## NdRhSi$_3$ (space group I4mm)
ML-r2SCAN meta-GGA results
resistivity times mean free path: 18.4 ×10⁻¹⁶ Ω m²

## Ca$_3$SbY$_2$O$_6$ (space group C2/m)
ML-r2SCAN meta-GGA results
states at Fermi level: 0.075 per eV per atom

## ordered K$_{0.5}$Rb$_{0.5}$NaDyTaO$_5$ (space group P-1)
ML-r2SCAN meta-GGA results
remark: 4f levels left out
predicted least direct gap slope with log volume: -1.28 eV

## C5H9CeCl2O8 (space group C2221)
ML-r2SCAN+rVV10 shifted to the HSE06 gap results
refractive index at long wavelengths: 1.566